Machine-learning estimates, not calculations

Within ML-r2SCAN+rVV10, cubic cadmium telluride (111)B with a hexagonal technetium (0001) overlayer (remark: this method failed a lab check: work of separation) is found to have a work of separation (WoS) of 1.9 J/m². trigonal silica (01-11) with a body-centered cubic tantalum (110) overlayer was studied in ML-r2SCAN+rVV10 (remark: this method failed a lab check: work of separation), where its work of separation (WoS) equals 2.7 J/m². Within ML-r2SCAN+rVV10, the platinum (001)–gallium nitride (11−20) interface (remark: this method failed its lab check) is found to have an interfacial cleavage energy of 2.6 J/m². Cmce Ba2PdF6(100) on Fm-3m CaSe(100) was studied in ML-r2SCAN+rVV10, where its work of separation (WoS) equals 1.2 J/m². Fm-3m Pt(111) on Fm-3m HoS(100) was studied in ML-r2SCAN+rVV10, where its work of separation (WoS) equals 2.9 J/m². cubic gallium phosphide (111)A with a trigonal platinum diselenide (0001) overlayer was studied in ML-r2SCAN+rVV10 (remark: this method failed a lab check: work of separation), where its work of separation (WoS) equals 0.6 J/m². Within ML-r2SCAN+rVV10, rhombohedral nickel(II) sulfide (11-20) with a body-centered cubic sodium (110) overlayer is found to have a work of separation (WoS) of 1.9 J/m². orthorhombic iron diselenide (101) with a cubic LaCd (110) overlayer was studied in ML-r2SCAN+rVV10 (remark: this method failed a lab check: work of separation), where its work of separation (WoS) equals 2 J/m².